* LiTm2PS2 [P-3m1], T/K = 300: ML-r²SCAN+rVV10 lattice thermal conductivity at a crystallite size of 100 nm 3.62 W/mK
* NaTiF4 [Pbcn], T/K = 300: ML-r²SCAN+U lattice thermal conductivity at a crystallite size of 100 nm 2.01 W/mK
* Lu2MgSe4 [Fd-3m], at 300 K: ML-r²SCAN+rVV10 lattice thermal conductivity at a crystallite size of 100 nm 2.69 W/mK
* YbBi2O4I [P4/mmm], T/K = 300: ML-r2SCAN lattice thermal conductivity at a crystallite size of 100 nm 4.5 W/mK
* ErVO4 [I41/amd], at 300 K: ML-r2SCAN lattice thermal conductivity at a crystallite size of 100 nm 5.3 W/mK
* Ga5Si6AgSe10S10 [P-42m], T/K = 300: ML-r2SCAN lattice thermal conductivity at a crystallite size of 100 nm 0.89 W/mK
* NaZnP [P6_3mc], T/K = 300: ML-r²SCAN+rVV10 lattice thermal conductivity at a crystallite size of 100 nm 3.06 W/mK
* Ca6Mg7F26 [Immm], T/K = 300: ML-r2SCAN lattice thermal conductivity at a crystallite size of 100 nm 2.06 W/mK
* Ca2GaTaO6 [R3], T/K = 300: ML-r2SCAN lattice thermal conductivity at a crystallite size of 100 nm 3.28 W/mK
* Ca2ScTaO6 [P2_1/m], T/K = 300: ML-r2SCAN lattice thermal conductivity at a crystallite size of 100 nm 3.28 W/mK
* NaCuHf2Se5 [Cmcm], at 300 K: ML-r2SCAN lattice thermal conductivity at a crystallite size of 100 nm 1.07 W/mK
* ZnRh2SnO6 [P2/c], T/K = 300: ML-r2SCAN lattice thermal conductivity at a crystallite size of 100 nm 6.7 W/mK
* Al4Ga3Se7 [P-6m2], T/K = 300: ML-r²SCAN+rVV10 lattice thermal conductivity at a crystallite size of 100 nm 7.4 W/mK
* BaSn2P2O8 [Pnma], at 300 K: ML-r2SCAN lattice thermal conductivity at a crystallite size of 100 nm 0.91 W/mK
* MnGaF6 [R-3], at 300 K: ML-r²SCAN+U lattice thermal conductivity at a crystallite size of 100 nm 5.9 W/mK
* RhFeO3 [C2/c], at 300 K: ML-r²SCAN+U lattice thermal conductivity at a crystallite size of 100 nm 10.9 W/mK
* Ba5Sr5Ta4Te10O10 [Cmc2_1], T/K = 300: ML-r2SCAN lattice thermal conductivity at a crystallite size of 100 nm 0.95 W/mK
* Mg2FeVO6 [R3], T/K = 300: ML-r²SCAN+U lattice thermal conductivity at a crystallite size of 100 nm 4.4 W/mK
* Cu2BeSnTeSe3 [Cm], at 300 K: ML-r²SCAN+rVV10 lattice thermal conductivity at a crystallite size of 100 nm 3.13 W/mK
* cadmium metasilicate [R3c], T/K = 300: ML-r2SCAN lattice thermal conductivity at a crystallite size of 100 nm 4.6 W/mK
* ZnTiF4 [Pbcn], T/K = 300: ML-r²SCAN+U lattice thermal conductivity at a crystallite size of 100 nm 2.96 W/mK
* AlCdSbS [P4/nmm], T/K = 300: ML-r2SCAN lattice thermal conductivity at a crystallite size of 100 nm 2.88 W/mK
* AgAl5Se8 [F-43m], T/K = 300: ML-r²SCAN+rVV10 lattice thermal conductivity at a crystallite size of 100 nm 1.68 W/mK
* Hf4ZrBe4N8O2 [C2], T/K = 300: ML-r2SCAN lattice thermal conductivity at a crystallite size of 100 nm 4.8 W/mK
* Cu3NbSe2Te2 [Cmm2], at 300 K: ML-r2SCAN lattice thermal conductivity at a crystallite size of 100 nm 2.67 W/mK
* Ba2SrUO6 [P2_1/c], T/K = 300: ML-r2SCAN lattice thermal conductivity at a crystallite size of 100 nm 1.31 W/mK
* VAs2O4 [C2/c], T/K = 300: ML-r²SCAN+U lattice thermal conductivity at a crystallite size of 100 nm 4.03 W/mK
* Sc2S3 [R-3], at 300 K: ML-r²SCAN+rVV10 lattice thermal conductivity at a crystallite size of 100 nm 3.76 W/mK
* Cs2WSiN4 [F-43m], T/K = 300: ML-r2SCAN lattice thermal conductivity at a crystallite size of 100 nm 4.21 W/mK
* Cu2MgSiTe4 [C2], T/K = 300: ML-r²SCAN+rVV10 lattice thermal conductivity at a crystallite size of 100 nm 2.67 W/mK
* Mg5Nb4O15 [P-3c1], T/K = 300: ML-r2SCAN lattice thermal conductivity at a crystallite size of 100 nm 3.70 W/mK
* SrAl2TiO6 [C2/c], T/K = 300: ML-r2SCAN lattice thermal conductivity at a crystallite size of 100 nm 3.09 W/mK